Crystal; Space group; System; Method; Remark; ε(+/0) − E_v [eV]
Ca2Pt3O8; #166; Y_Ca; ML-HSE06 hybrid DFT; further charges may be stable; 2.0
AgZn2AlS4; #121; Sr_Ag; ML-HSE06 hybrid DFT; further charges may be stable; 3.1
sodium zinc pyrophosphate; #136; H_i; ML-r2SCAN with HSE06 band edges; further charges may be stable; 4.1
ordered Zn0.5Cd0.5SnSb2; #82; H_i; ML-HSE06 hybrid DFT; further charges may be stable; 0.3
BaY2Ge2O7F2; P-1; Ge vacancy; ML-r2SCAN with HSE06 band edges; further charges may be stable; 2.0
barium germanate; #15; Ni_Ge; ML-r2SCAN with HSE06 band edges; further charges may be stable; 1.0
ordered AgIn0.5Ga0.5O2; #164; vanadium dopant on an In site; ML-HSE06 hybrid DFT; further charges may be stable; 1.1
BeZnIn4Se4S4; #111; V_Se; ML-HSE06 hybrid DFT; further charges may be stable; 0.7